These notes report only estimates from a machine-learned model of what the named methods would give, not calculations or measurements. Some random noise has been added.

Result for one Co atom in an interstitial position at the interface of Nb3Ir on Si(111) (remark: an idealized interface), surrogate r²SCAN level, interface segregation energy (lowest-energy interface site minus semiconductor bulk site): -1.6 eV.
The entry for the Ni interstitial neighboring a substitutional Ti dopant in diamond-cubic Ge records the surrogate HSE06 binding energy (positive if they attract) (between neutral defects) as 1.8 eV.
Surrogate r²SCAN predicts the segregation energy for one F atom in an interstitial position located at the Si(100)/Re2P (relaxed from COD 9009204) boundary (remark: an idealized interface) to be -2.3 eV.
If you need the pairing energy for neutral defects (energy cost of separating the pair) for the N-vacancy pair (N$_{\mathrm{i}}$–V$_{\mathrm{As}}$) in AlAs, surrogate HSE06 gives 5.29 eV.
The surrogate r2SCAN+rVV10 prediction for the work of separation (relaxed separated slabs minus the joined interface, per unit area, with the impurity on its preferred side) of the interface between Sn(100) and Ga-terminated Ti2GaC(0001) (211 MAX type) containing 0.60 ML of Cl (remark: this method has passed no lab check, and failed one on pairs that react) is about 0.6 J/m2.
Modelling interstitial B next to interstitial Co in zinc-blende SiGe (F-43m, an ordered alloy) with surrogate HSE06, one finds that the binding energy E$_{b}$ for neutral pair from neutral constituents (positive = bound) is 2.19 eV.
Surrogate HSE06 puts the pair binding energy for neutral pair from neutral constituents (energy cost of separating the pair) for an Ag–Ta defect pair (Ag_Ge–Ta_Ge) in zinc blende Si₀.₅Ge₀.₅ (ordered alloy) at 1.23 eV.
Applied to interstitial Zn bound to the vacancy-centred As3V cluster in Si, surrogate HSE06 gives the neutral-interstitial binding energy as 4.46 eV.
Modelling Ni_Ge-Sr_Ge in zinc-blende Si0.5Ge0.5 (F-43m, atomically ordered alloy) with surrogate HSE06, one finds that the binding energy (positive if they attract) (between neutral defects) is 1.16 eV.
Next is the Nᵢ–Scᵢ pair in GaSb, where surrogate HSE06 puts the association energy (neutral pair from neutral constituents, > 0 is attractive) at about 2.92 eV.
The surrogate HSE06 number for the neutral-interstitial binding energy of the Cl_i defect trapped by a monovacancy with four B substituted in its first shell in elemental silicon is 5.1 eV.
The binding energy (positive if they attract) (between neutral defects) that surrogate HSE06 assigns to Br on Si's site next to C on Si's site in diamond cubic Si (Fd-3m) is 1.5 eV.
Our surrogate r2SCAN+rVV10 estimate of the impurity-modified work of separation for the Mo(110)/ZrO2(210) (polar orthorhombic hafnia structure) interface after the addition of B at 5.2 atoms per nm² (remark: this method failed a lab check: a work of adhesion's change between two substrates) is about 2.0 J/m2.
The surrogate HSE06 result for the binding energy (separated minus paired, all defects neutral) of the Cl adatom as a nearest neighbour of a single Ag atom replacing Te in single-layer MoTe2 is 2.04 eV.
Estimated binding energy (neutral pair from neutral constituents, > 0 is attractive) for a vacancy of O next to Cr on Ti's site in tetragonal SrTiO3 (I4/mcm) (surrogate HSE06): 2.34 eV.
Modelling a pair of adjacent defects in single-layer MoTe2 comprising a vacancy left by a missing Mo atom and one S atom adsorbed on the sheet with surrogate HSE06, one finds that the neutral-pair binding energy (positive when the pair is more stable than its separate neutral parts) is 1.1 eV.
Estimated E_bind for neutral pair from neutral constituents (energy cost of separating the pair) for a complex of nitrogen incorporated on the silicon sublattice and scandium incorporated on the germanium sublattice (N_Si–Sc_Ge) in zinc-blende SiGe (an ordered alloy) (surrogate HSE06): 2.7 eV.
